| Formula | Method | Remark | Work of separation [J/m²] |
|---|---|---|---|
| Zn(SH)₂ (2L) | ML-r2SCAN+rVV10 | this method failed a lab check | 0.317 |
| MnBi₂Se₄ (2L) | ML-r2SCAN+rVV10 | this method failed a lab check | 0.296 |